However they are worded, all statements below give machine-learned estimates of the named method's results, not calculations or measurements. Some random noise has been added.

Going by surrogate r2SCAN, the segregation energy per atom (most stable interface position minus a position inside the semiconductor) for Sb on the Si sublattice at the interface of Si(110) with an overlayer of YRh5 (relaxed from COD 1523668) (remark: an idealized interface) should be about -1.7 eV.
We consider Ge containing one Si atom in place of a host Ge atom and the Na interstitial as nearest neighbours, for which the surrogate HSE06 binding energy (drop in energy from two distant neutral defects to one neutral pair) is -0.16 eV.
Estimated total neutral-cluster binding energy for a single In3V defect in Ge (Fd-3m) (surrogate HSE06): about 3.2 eV.
Estimated binding energy of the added interstitial for the vacancy-dopant cluster Mg3V in silicon after capturing an interstitial W atom (remark: all defects neutral) (surrogate HSE06): 1.8 eV.
Surrogate r2SCAN work of separation after relaxation for Cu(001) bonded to HfSiO4(101) (zircon structure) with N impurities at 9.4e14 cm⁻² in between (remark: not checked against measurements): about 0.1 J/m².
The table lists the surrogate r2SCAN segregation energy (negative when the best interface site is more stable than a site inside the semiconductor) for one N atom in place of a host Si atom located at the Si(110)/Mo3Si (A15) boundary (remark: an idealized interface) as -3.4 eV.
Result for one Sn atom in place of a host Si atom at the interface that Si(001) forms with amorphous AlO1.29N0.14 (remark: an idealized interface; a learned potential made the glass), surrogate r2SCAN level, segregation energy (minimum dopant energy over interface sites minus its energy within the semiconductor): -0.2 eV.
In the surrogate r2SCAN+rVV10 description of the Au(001)/scheelite-type HfGeO4(001) junction incorporating B at a coverage of 2/3 ML (remark: this method failed a lab check: a work of adhesion's change between two substrates), the relaxed work of adhesion is about 1.2 J/m².
For the Bi(0001)/TaN-ended TaN(10-11) (tungsten carbide structure) junction incorporating 4.9 B atoms per square nanometre (remark: not checked against measurements), surrogate r2SCAN gives the work of separation after relaxation as 0.9 J/m2.
The value we adopt for the surrogate r2SCAN relaxed separation energy per unit area of the Cr(110)/LaOBr(001) (matlockite structure) interface with 13.6 F atoms per square nanometre (remark: not checked against measurements) is about 0.12 J/m2.
The surrogate r2SCAN+rVV10 data give the relaxed interfacial work of separation for Cr(110) deposited over an amount of Cl equivalent to 0.19 ML on rock salt-type ZrN(110) (remark: this method has passed no lab check, and failed one on pairs that react) as 1.1 J/m2.
If you need the dopant segregation energy (best interface site relative to the semiconductor interior, negative if the interface is preferred) for interstitial Ag located at the Ge(110)/Ti boundary (remark: an idealized interface), surrogate r2SCAN gives -2.3 eV.
In the case of an interstitial Sc atom at the buried interface of amorphous Al2Mg2O5-covered Si(001) (remark: an idealized interface; a learned potential made the glass), the segregation energy from surrogate r2SCAN is about -2.0 eV.
Note that the surrogate r2SCAN dopant segregation energy (positive if the dopant prefers the semiconductor interior to every interface site) for C substituting for Si sitting between the ErSi (CrB type) film and the Si(110) surface (remark: an idealized interface) is -0.6 eV.
Within surrogate HSE06, the binding energy (cost of moving the two defects far apart, all species neutral) for monolayer WSe2 containing a single Al atom replacing W and Si on the Se sublattice as nearest neighbours comes to 1.0 eV.
Our surrogate r2SCAN estimate of the segregation energy for the TiSi (FeB type)/SiGe(110) heterointerface hosting substitutional Se (remark: an idealized interface) is -2.97 eV.
Going by surrogate r2SCAN+rVV10, the relaxed work of separation for Co(0001) in contact with CrB-type VB(111) across an interface containing a sheet density of 1.0e15 N atoms per cm² (remark: this method has passed no lab check, and failed one on pairs that react) should be about 2.94 J/m2.
The surrogate r2SCAN result for the bulk-to-interface transfer energy (dopant energy at the best interface site minus that in the semiconductor) of P on the Si sublattice at the interface that Si(001) forms with Er2Pt (remark: an idealized interface) is -1.44 eV.
